ML estimates for possibly hypothetical materials (not calculations):

VPt3/N-terminated diamond(110) Schottky contact by ML-r2SCAN with HSE06 band edges (remark: this method failed a lab check) => electron Schottky barrier 2.54 eV